However they are worded, all statements below give machine-learned estimates of the named method's results, not calculations or measurements. Some random noise has been added.

The estimated hybrid DFT (HSE06) data give the binding energy (separated minus paired, all defects neutral) for an added C atom on top of the layer next to substitutional F on the Se site in ML WSe2 as 3.49 eV.
What does estimated hybrid DFT (HSE06) give for the pair binding energy (neutral defects, positive = bound) of the Cl-P pair (Cl(O)–P(Mg)) in MgO? 0.99 eV.
Estimated association energy (neutral pair from neutral constituents, > 0 is attractive) for the Ga_Y–Be_Y center in C-type yttrium oxide (estimated hybrid DFT (HSE06)): about 0.9 eV.
According to estimated hybrid DFT (HSE06), the pairing energy (neutral pair from neutral constituents, energy released on pairing) for the complex formed by a missing O atom and a Na interstitial defect (v_O–Na_i) in alpha-Al2O3 equals 1.9 eV.
The estimated hybrid DFT (HSE06) prediction for the binding energy (isolated defects minus complex) for neutral pair from neutral constituents of Ti on Al's site next to interstitial Ag in rhombohedral LaAlO3 (R-3c) is about 0.4 eV.
The estimated hybrid DFT (HSE06) functional places the pair binding energy (neutral pair from neutral constituents, positive if bound) for Cl on As's site next to Mg on Al's site in zinc-blende AlAs (F-43m) at about 2.8 eV.
Estimated binding energy of the complex (energy cost of separating the pair) for neutral pair from neutral constituents for a vacancy of Mg next to Pt on Mg's site in MgO (Fm-3m) (estimated hybrid DFT (HSE06)): about 4.2 eV.
In estimated hybrid DFT (HSE06), the complex binding energy (positive = bound) for neutral pair from neutral constituents associated with the complex formed by C replacing O and interstitial Cu in disilicon dinitride oxide (Si2N2O) (Cmc21, orthorhombic) is about 4.5 eV.
This section concerns the gold interstitial next to the chlorine interstitial in alpha-aluminum(III) oxide, whose binding energy (positive if they attract) (between neutral defects) in estimated hybrid DFT (HSE06) is 3.2 eV.
The estimated hybrid DFT (HSE06) functional places the binding energy (positive if they attract) (between neutral defects) for the V_N–Y_Ga center in wurtzite GaN at 1.1 eV.
As for Se on O's site next to interstitial S in α-Al2O3 (R-3c), the binding energy of the complex (positive if bound) for neutral defects with estimated hybrid DFT (HSE06) comes out at 0.5 eV.
Within the estimated hybrid DFT (HSE06) approximation, the pairing energy for neutral pair from neutral constituents (> 0 is attractive) for interstitial Pt adjacent to a Cr-on-Si substitution in zircon-type ZrSiO$_{4}$ takes the value 4.7 eV.
Note that the estimated hybrid DFT (HSE06) pairing energy for neutral pair from neutral constituents (positive if bound) for a complex of O-site Cl and Si-site Ni (ClO–NiSi) in zirconium silicate (ZrSiO₄) (I4₁/amd) is 6.20 eV.
Turning to P on O's site next to interstitial Zr in rutile GeO2 (P42/mnm), the estimated hybrid DFT (HSE06) pair binding energy (isolated defects minus complex) for neutral defects amounts to about 2.7 eV.
We report the estimated hybrid DFT (HSE06) binding energy (positive if they attract) (between neutral defects) for a defect pair of vanadium in an interstitial position and substitutional tellurium on the oxygen site in rock-salt magnesium oxide as about 1.66 eV.
Using estimated hybrid DFT (HSE06), we find that the pair binding energy for an extra H atom on the monolayer and an adsorbed Mn atom side by side in ML WSe2 (remark: all defects neutral) is 1.61 eV.
Property: pairing energy (neutral defects, energy cost of separating the pair); system: hafnium replacing molybdenum adjacent to an interstitial zirconium atom (Hf_Mo–Zr_i) in 2H-MoS2 (P63/mmc, no. 194); estimated hybrid DFT (HSE06) value: 2.3 eV.
The binding energy (positive if they attract) (between neutral defects) for the Mo_i–Mo_i pair in AlN (aluminum nitride), according to estimated hybrid DFT (HSE06), is 2.7 eV.
